ML-PBEsol + SOC predicts that VZr3 (P4/mbm) has an intrinsic resistivity at 300 K of 127 uOhm cm.

ML-r2SCAN meta-GGA predicts that CoHf$_6$N$_5$ (C2/m) has an intrinsic resistivity at 300 K of 51 uOhm cm.

ML-r2SCAN meta-GGA gives Rh3IrAu4 (P4/mmm) an intrinsic resistivity at 300 K of 16.8 uOhm cm.

ML-r2SCAN meta-GGA predicts that TmU3Mn9Rh3C4 (R3m) has an intrinsic resistivity at 300 K of 146 uOhm cm.

ML-DFT (PBEsol) gives Co$_4$Rh$_2$Te$_{10}$Y (P6$_3$/mcm) an intrinsic resistivity at 300 K of 125 uOhm cm.

ML-r2SCAN meta-GGA gives NiSSc$_3$ (Pnma) an intrinsic resistivity at 300 K of 114 uOhm cm.

ML-r2SCAN meta-GGA predicts that N$_{14}$NbTa$_3$Ti (Cmmm) has an intrinsic resistivity at 300 K of 68 uOhm cm.

ML-r2SCAN meta-GGA gives Os$_2$Si$_2$Sm (I4/mmm) an intrinsic resistivity at 300 K of 16.5 uOhm cm.

ML-r2SCAN meta-GGA predicts that Al$_2$MgTi$_2$ (P4/mbm) has an intrinsic resistivity at 300 K of 52 uOhm cm.

ML-DFT (PBEsol) predicts that As$_5$Ca$_2$Pd$_6$ (I4/mmm) has an intrinsic resistivity at 300 K of 47 uOhm cm.

ML-DFT (PBEsol) gives Pd$_{11}$TbZnZr (Pmma) an intrinsic resistivity at 300 K of 17.9 uOhm cm.

ML-r2SCAN meta-GGA predicts that Nb$_3$RbSe$_3$ (Cmmm) has an intrinsic resistivity at 300 K of 90 uOhm cm.